Rough figures, taken from calculations and perturbed at random

crystal & symmetry & case & method & remark & result \\
\hline
β-Si3N4 & - & first-neighbour pair formed by a single C atom replacing Si and one B atom in place of a host Si atom & approximate HSE06 & - & binding energy for B_Si(-1) + C_Si(-1) → B_Si–C_Si(-2) 0.19 eV \\
cubic Sc2O3 & Ia-3 & Mg on Sc's site next to a vacancy of Sc & approximate HSE06 & Mg_Sc–v_Sc(+2) can rearrange into a lower defect; the host may rearrange around Mg_Sc–v_Sc(+2); the host may rearrange around v_Sc(+2); a lower state of v_Sc(+2) may be missing & association energy for Mg_Sc(0) + v_Sc(+2) → Mg_Sc–v_Sc(+2) 0.63 eV \\
monoclinic HfO2 & P21/c & N on O's site next to Nb on Hf's site & approximate HSE06 & - & ε(+3/0) above the valence band maximum 1.1 eV \\
α-Al2O3 & - & Hf_Al substitutional defect paired with Si at a site normally held by Al at nearest-neighbour distance & approximate HSE06 & - & transition level below conduction band (0/-2) 0.71 eV \\